Learned estimates of DFT results (not simulated directly)

When amorphous As35Si10Se30S25 is calculated with ML-DFT-HSE06 (remark: a learned potential made the glass), the predicted gap without tail states is 2.51 eV. We ran ML-r2SCAN+U on Ga2FeBi2Sb4O15 [Cmc21, #36] and found that its formation energy is -1.64 eV per atom. When potassium hexabromopalladate(IV) [P63mc, #186] is calculated with ML-DFT-r2SCAN, the shear modulus is 6.1 GPa. When K3PaGe2Te6 [C2/m, #12] is calculated with ML-r2SCAN+rVV10, the predicted band gap is 1.19 eV. When K8PdTa7O23F [P4mm] is calculated with ML-HSE06, on the structure from r2SCAN+U, the electronic permittivity is 4.56. We ran ML-r2SCAN+rVV10 on H2PbBr3Cl3 [P3m1, #156] and found that its mean electron effective mass is 0.53 electron masses. We ran ML-DFT-r2SCAN on the (332) surface of Hf2Si [I4/mcm] and found that its work function is 4.09 eV. When a neutral copper vacancy defect (Vac_Cu) in LaCuTe2 [P21/c, #14] (Cu-rich limit) is calculated with ML-DFT-r2SCAN, the formation energy is 0.06 eV. We ran ML-HSE06+SOC on the SiGe (84.375% Ge)/SiGe (3.125% Ge) heterojunction, (001) orientation, at the in-plane lattice constant of Ge (remark: this method failed a lab check) and found that its electron barrier from the first layer into the second is -0.76 eV. When nitrogen at the tellurium position (N_Te) in indium monotelluride [R3m, #160] (defect formation energy minimized over growth conditions) is calculated with ML-r2SCAN+rVV10 with HSE06 band edges (remark: further charges may be stable), the formation energy with Fermi level in mid gap is 2.17 eV. We ran ML-r2SCAN and r2SCAN+rVV10 on Mg2Be4Zn8CdTe15 [P21/c, #14] and found that its static dielectric constant is 9.6. We ran ML-DFT-r2SCAN on Rb2Sb2OF10 [P21/c, #14] and found that its hole mass is 38 m_e. We ran ML-DFT-r2SCAN on a crystalline Ti3AlN4/amorphous Al2O3 stack (remark: a learned potential made the glass; this method failed a lab check) and found that its effective work function is 3.26 eV. When Y3Sc9Al4O24 [P-4m2] is calculated with ML-DFT-r2SCAN, the formation energy is -3.70 eV per atom. We ran ML-RPBE on a (010) slab of BaHfGeO5 [Amm2, #38] and found that its adsorption energy of H by RPBE is 0.79 eV. When Y3InO6 [R-3] is calculated with ML-r2SCAN0, the static dielectric constant is 11.0. When Ni6GaGe [Fm-3m, #225] is calculated with ML-DFT-r2SCAN, the predicted band gap is 0.00 eV. When a largely disordered Hf3Rh/amorphous HfSiO4 stack is calculated with ML-DFT-r2SCAN (remark: a learned potential made the glass), the unrelaxed work of separation is 3.30 J/m². When the O–N antisite pair in Ti5O4N [Immm, #71] (charge: 0) is calculated with ML-DFT-r2SCAN, the energy to exchange two nearby atoms is -0.09 eV. We ran ML-DFT-r2SCAN on CaTlF4 [Cmcm, #63] and found that its predicted band gap is 2.37 eV. When Si in dilute solid solution in lanthanum [P63/mmc, #194] is calculated with ML-DFT-r2SCAN, the heat of solution from its element is -1.04 eV. When monolayer SnO on NiSi2(111) is calculated with ML-r2SCAN+rVV10 with HSE06 band edges (remark: this method failed a lab check), the electron barrier is 1.65 eV. When Sr10Mg2Zn5Cu3Sn10 [P4mm, #99] is calculated with ML-DFT-r2SCAN, the shear modulus is 27.2 GPa. When CsMnSb [Pc, #7] is calculated with ML-r2SCAN+rVV10 (remark: without LO-TO splitting), the highest zone-center phonon frequency is 197 cm⁻¹. We ran ML-DFT-HSE06 on aluminum at the boron position (Al_B) in boron phosphate [I-4, #82] (remark: further charges may be stable) and found that its transition level above valence band (+1/0) is 1.36 eV. We ran an ML model of a dielectric-dependent hybrid+SOC on the Ba0.5Sr0.5ZrO3/SrSnO3 heterojunction, (001) orientation, at the in-plane lattice constant of KTaO3 (remark: this method failed a lab check) and found that its electron barrier from the first layer into the second is -1.31 eV. We ran ML-r2SCAN+rVV10 on a (001) slab of orthorhombic Ca3AsN and found that its ionization potential is 2.09 eV. We ran ML-DFT-r2SCAN on a (010) slab of Sr2CaN2 [Ibam, #72] (from the bulk band edges) and found that its ionization potential is 2.25 eV. When a (011) slab of KSb2Te4 [P-1, #2] is calculated with ML-DFT-r2SCAN, the surface energy is 0.16 J/m². When a (102) slab of lithium aluminum selenide [I-42d, #122] is calculated with ML-DFT-r2SCAN, the ionization potential is 6.04 eV. We ran an ML model of a dielectric-dependent hybrid+SOC on the LaGaO3/Ca0.5Pb0.5SnO3 heterojunction, (001) orientation, at the in-plane lattice constant of NaTa0.25Nb0.75O3 (remark: this method failed a lab check) and found that its hole barrier from the first layer into the second is -0.94 eV. We ran ML-r2SCAN+rVV10 with HSE06 band edges on orthorhombic Ge2ON2 (110) grown on TiO2 (100) [P42/mnm] and found that its valence offset (film less substrate) is 0.26 eV.